In place of calculations or measurements, all entries below give a machine-learned model's estimate of what the named method would yield. Some random noise has been added.

If ML-predicted HSE06 is used for a cluster of three P substituted next to a vacancy in silicon with an interstitial Fe atom attached, the resulting neutral-interstitial binding energy is about 3.5 eV.
For the dopant-decorated vacancy Ge3InV in silicon, the ML-predicted HSE06 total binding energy (neutral cluster relative to all its separate neutral parts, positive if bound) is about 3.11 eV.
We consider interstitial Zr in the first coordination shell of Cu substituting for Ge in SiGe (remark: all defects neutral), for which the ML-predicted HSE06 binding energy is 2.48 eV.
Checked the ML-predicted HSE06 binding energy (energy released when two neutral defects form a neutral pair) for one Co atom in an interstitial position directly beside the Zr-on-Ge substitution in Ge and got about 1.46 eV.
ML-predicted HSE06 binding energy (energy released when two neutral defects form a neutral pair) for the 1NN complex of substitutional Ba on the Ge site with one Br atom in place of a host Si atom in SiGe (F-43m): about 3.2 eV.
Checked the ML-predicted r2SCAN work of separation for Sr(001) bonded to ZrC(001) (rock salt structure) with S impurities at 1.3e15 cm⁻² in between (remark: not checked against measurements) and got 0.2 J/m².
ML-predicted r2SCAN puts the work of adhesion (energy per area to part the interface into relaxed surfaces, leaving the impurity where the energy is lower) for the Au(111)-on-rutile-type RuO2(110) interface carrying O impurities at 1.0e15 cm⁻² (remark: not checked against measurements) at about 0.6 J/m².
For a complex of Mg occupying one Si site and Sc at a site normally held by Si at nearest-neighbour separation in α-quartz SiO2, we find the ML-predicted HSE06 binding energy (separated minus paired, all defects neutral) to be 1.7 eV.
Density functional theory with ML-predicted r2SCAN puts the segregation energy (dopant energy at the best interface site minus that inside the semiconductor) for a single Bi atom replacing Si at the buried interface of HfGe (FeB type)-covered Si(110) (remark: an idealized interface) at -1.1 eV.
Based on ML-predicted HSE06, the pair binding energy (energy of the isolated neutral defects minus that of the neutral pair) for Se occupying one S site adjacent to Ga substituting for Mo in monolayer MoS2 is estimated at 0.2 eV.
Method: ML-predicted HSE06; property: defect-pair binding energy (all species neutral, positive for attraction); structure: a substitutional Zr atom immediately neighbouring a single N interstitial in silicon; value: about 2.54 eV.
Note that the ML-predicted r2SCAN relaxed work of adhesion for a layer of Bi(0001) on a substrate of wurtzite-type GaN(10-10) with S at 6.1 atoms per nm² sandwiched between them (remark: not checked against measurements) is 0.39 J/m2.
Here the interfacial dopant segregation energy for the Al_i defect in the interfacial region of Yb3Si5/SiGe(001) (remark: an idealized interface) is given by ML-predicted r2SCAN as -2.9 eV.
